Machine-learning estimates, not calculations

With ML-r2SCAN+rVV10, we obtain for the Nb2C (100)/ZrN (100) interface an interface separation energy of 3.3 J/m^2.

Calculations on the Ni3C (01-12)/FeCo (110) interface with ML-r2SCAN+rVV10 yield an interface separation energy of 4.1 J/m^2.

With ML-r2SCAN+rVV10, we obtain for I4/mmm TaNi2(001) on R-3m AgInO2(01-12) (remark: this method failed a lab check: work of separation) an interface separation energy of 2.5 J/m^2.

Calculations on the TaNi2 (110)/Ta2C (10-10) interface with ML-r2SCAN+rVV10 yield an interface separation energy of 5.1 J/m^2.

With ML-r2SCAN+rVV10, we obtain for TiAl-terminated Ti3AlN (001) (antiperovskite type) covered by Be (0001) (remark: this method has passed no lab check, and failed one on pairs that react) a work of interfacial separation per unit area of 2.9 J/m^2.

With ML-r2SCAN+rVV10, we obtain for P4/mmm TiAl(101) on Pm-3m YAg(110) an interface separation energy of 2.6 J/m^2.

Calculations on the Zr3O (11-23)/BaPd (010) interface with ML-r2SCAN+rVV10 yield an interface separation energy of 1.8 J/m^2.

With ML-r2SCAN+rVV10, we obtain for ZrO2 (001) (baddeleyite structure) covered by AgMg (110) (remark: this method failed a lab check: a work of adhesion's change between two substrates) a work of interfacial separation per unit area of 1.2 J/m^2.

With ML-r2SCAN+rVV10, we obtain for Pmc21 AlGaN2(100) [wurtzite (11-20)] on Pnma NdGaO3(100) an interface separation energy of 2.4 J/m^2.

With ML-r2SCAN+rVV10, we obtain for the WC (11-20)/ScB12 (110) interface an interface separation energy of 4.6 J/m^2.

Calculations on the CaZrO3 (100)/Si (100) interface with ML-r2SCAN+rVV10 yield an interface separation energy of 1.8 J/m^2.

Calculations on the PdSi (101)/Fe (100) interface with ML-r2SCAN+rVV10 yield an interface separation energy of 3.4 J/m^2.

With ML-r2SCAN+rVV10, we obtain for ZrSiO4 (100) (zircon type) covered by CuAu (101) (remark: this method failed a lab check: a work of adhesion's change between two substrates) a work of interfacial separation per unit area of 0.7 J/m^2.

With ML-r2SCAN+rVV10, we obtain for the CrO2 (100)/InAs (110) interface (remark: this method failed a lab check: work of separation) an interface separation energy of 1.2 J/m^2.

With ML-r2SCAN+rVV10, we obtain for P21/c MoO2(10-1) on Fm-3m Na2Se(111) (remark: this method failed a lab check: work of separation) an interface separation energy of 0.6 J/m^2.

Calculations on I4/mmm MoSi2(001) on Pnma HfSi(210) with ML-r2SCAN+rVV10 yield an interface separation energy of 2.7 J/m^2.

Calculations on the Mo5Si3 (110)/TaSb2 (10-1) interface with ML-r2SCAN+rVV10 yield an interface separation energy of 2.1 J/m^2.

Calculations on the tetragonal YSi2 (001)/cubic ZnS (100) interface with ML-r2SCAN+rVV10 (remark: this method failed a lab check: work of separation) yield an interface separation energy of 1.6 J/m^2.

Calculations on the Cu3Au (111)/YNi2 (111) interface with ML-r2SCAN+rVV10 yield an interface separation energy of 3.6 J/m^2.

With ML-r2SCAN+rVV10, we obtain for the PtGe (001)/RbF (100) interface (remark: this method failed a lab check: work of separation) an interface separation energy of 0.4 J/m^2.

Calculations on the MgB2 (10-11)/GaO2H (100) interface with ML-r2SCAN+rVV10 (remark: this method failed a lab check: work of separation) yield an interface separation energy of 1.1 J/m^2.

Calculations on the In (110)/TaNi2 (001) interface with ML-r2SCAN+rVV10 yield an interface separation energy of 2.9 J/m^2.

With ML-r2SCAN+rVV10, we obtain for the Ni (100)/RbAlF4 (111) interface (remark: this method failed a lab check: work of separation) an interface separation energy of 0.6 J/m^2.

With ML-r2SCAN+rVV10, we obtain for the OsSb2 (101)/HgCdTe2 (001) [zincblende (100)] interface an interface separation energy of 0.9 J/m^2.